Estimated by a model fitted to DFT

Crystal	Method	Remark	Interface separation energy [J m⁻²]
P4$_2$/mnm IrO$_2$(110)/P4$_2$/m PdS(001)	ML-r2SCAN+rVV10	this method failed a lab check: work of separation	1.29
Fm$\bar{3}$m Cu(110)/Pna2$_1$ ZnCl$_2$(010)	ML-r2SCAN+rVV10	this method failed a lab check: work of separation	1.05
Fd-3m MgRh2O4(100) on I4/mmm Ba2SnO4(001)	ML-r2SCAN+rVV10	-	1.75
Pm-3m RuAl(110) on P63/mmc Sr(0001)	ML-r2SCAN+rVV10	-	2.21
Cmcm TaB(010)/P4$_2$/mnm NiF$_2$(100)	ML-r2SCAN+rVV10	this method failed a lab check: work of separation	1.74
Cmc2$_1$ SrBi$_2$Ta$_2$O$_9$(110)/Cmcm BaPdS$_2$(110)	ML-r2SCAN+rVV10	-	0.93
P42/mnm CrO2(100) on Pm-3n Nb3Pt(110)	ML-r2SCAN+rVV10	-	4.44
Pm-3m ZrRu(110) on Pnma TiSi(110)	ML-r2SCAN+rVV10	-	3.27